ScTa3O6 in No. 182 by ML-r²SCANh -> predicted E_gap 2.08 eV
amorphous Zr30.3Al9O34N26.7 by ML-r²SCAN+rVV10 (remark: a learned potential made the glass) -> ρ 5.14 g cm⁻³
Be2Sn2AsP3 in No. 5, tin-site titanium by an ML model of the study of a defect (r²SCAN, against HSE06's band edges) (remark: further charges may be stable) -> defect formation energy at mid-gap under the most favorable growth conditions 1.54 eV
Ba8Sr4Pt3 in No. 14 by ML-DFT-r2SCAN -> elastic shear modulus 7.2 GPa
cubic PbSe(100) on rhombohedral KPrTe2(10-14) by ML-r²SCAN+rVV10 with HSE06 band edges (remark: 4f levels left out) -> valence band discontinuity ΔEv (positive if higher in PbSe) 0.38 eV
KYIn3As3Se11 in No. 166 by ML-r²SCAN+rVV10 -> formation enthalpy -0.70 eV per atom
La0.5Bi0.5Al0.75Sc0.25O3/PbTi0.75Sn0.25O3, coherently strained to (001)-oriented AgTa0.25Sb0.75O3 by an ML model of a dielectric-dependent hybrid + spin-orbit coupling (remark: this method failed a lab check) -> conduction band discontinuity ΔEc (positive if higher in PbSn0.25Ti0.75O3) -0.98 eV
Bi2O2BrF in P-3m1 by ML-r²SCAN+rVV10 -> predicted E_gap 2.61 eV
RbBiSe2 in No. 166 by ML-DFT-r2SCAN -> CBM effective mass 0.225 m0
Dy4In2N in No. 141, neutral vacancy on the indium sublattice, indium-rich environment by ML-DFT-r2SCAN -> formation energy 2.73 eV
YPd2GeSi in No. 107 by ML-DFT-r2SCAN -> elastic shear modulus 51 GPa
RuNb/a-Al2O3 gate stack, with 2 interfacial O atoms per nm² by ML-DFT-r2SCAN (remark: a learned potential made the glass) -> unrelaxed work of separation 2.58 J/m²
Al2GeO4 in No. 40 by ML-DFT-r2SCAN -> hole effective mass 3.6 m0
GaTeI in Pca21 by ML-r²SCAN+rVV10 -> K0 17.6 GPa
V4Fe4Si7 in I4/mmm by ML-DFT-r2SCAN -> elastic shear modulus 141 GPa
SrAu2B28 in P1 by ML-DFT-r2SCAN -> CBM effective mass 0.58 m0
ScTeS in No. 63 by ML-PBEsol + spin-orbit coupling -> resistivity ρ at 300 K 30.7 uOhm cm
SrLaCu2Sb2 in No. 164 by ML-r²SCAN+rVV10 -> predicted E_gap 0.00 eV
Na3TaO4 in No. 13, sodium-site manganese, at the chemical potential limit most favorable to the defect by ML-r²SCAN with HSE06 band edges (remark: further charges may be stable) -> defect formation energy with EF halfway between the VBM and CBM -0.43 eV
BaSrY4Se8 in No. 166, T/K = 300 by ML-r²SCAN+rVV10 -> lattice thermal conductivity κl in the absence of isotopic disorder 2.26 W/m-K
crystalline Nb3HfC4/a-Al2O3 gate stack, with 4.5 interfacial O atoms per nm² by ML-DFT-r2SCAN (remark: a learned potential made the glass) -> unrelaxed work of separation 2.49 J/m²
C9H9N3O2 in P-1 by ML-DFT-r2SCAN -> hole effective mass 7.8 m0
Rh2ZrGa in Fm-3m, (331) surface by ML-DFT-r2SCAN -> work function 4.13 eV
Zr6VTe2 in No. 189 by ML-DFT-r2SCAN (remark: without LO-TO splitting) -> highest-frequency Γ mode without LO–TO splitting 252 cm^-1
KLiGa2BiSb7 in Pmn21 by ML-r²SCAN+rVV10 -> elastic shear modulus 16.0 GPa
monolayer h-BN on Hf(0001) by ML-r²SCAN+rVV10 with HSE06 band edges (remark: this method failed a lab check) -> n-SBH 2.02 eV
Mo(110) on BaWO4(101) (scheelite structure) by ML-r²SCAN+rVV10 (remark: this method failed a lab check) -> W_sep 0.70 J/m²
amorphous Ge45As15Se31S9 by ML-r²SCAN+rVV10 (remark: a learned potential made the glass) -> Young's modulus E 34.5 GPa
Ba4Mo3WO16(112) in No. 2 by ML-r²SCAN+U -> ionisation energy 7.04 eV
Cd deposited on AlGaN2(000-1) by ML-DFT-r2SCAN -> interfacial energy per unit area (γ_int) 1.67 J/m²
YN in Fm-3m by ML-r²SCAN, quasi-harmonic to first order -> r²SCAN orientation-averaged coefficient of linear thermal expansion at 300 K 8.7 ppm/°C
Sc8C3P2 in C2/m by ML-DFT-r2SCAN -> K0 96 GPa